formula & symmetry & theory & remark & result \\
\hline
Al$_2$Pd$_2$Sb & P4/mbm & ML-DFT-r2SCAN & - & predicted band gap E$_g$ 0.0 eV \\
(03$\bar{3}$2) Cs$_2$SnO$_2$ surface & P321 & ML-r2SCAN+rVV10 & - & ionization energy 2.5 eV \\
Au2ZnIn2 & P1 & ML-DFT-r2SCAN & - & E$_{form}$ -0.2 eV per atom \\
Au(111) (Fm$\bar{3}$m) on top of In$_2$Ge$_2$O$_7$(010) (C2/m), coincidence cell 2 & - & ML-r2SCAN+rVV10 with HSE06 band edges & this method failed a lab check & Schottky barrier Φ$_n$ 1.2 eV \\